Surrogate-model predictions for known or invented materials

YbAg3 intermetallic (space group I4/m, tetragonal) was studied in ML-DFT-r2SCAN (remark: without LO-TO splitting), where its highest optical phonon frequency at Γ equals 140 cm⁻¹.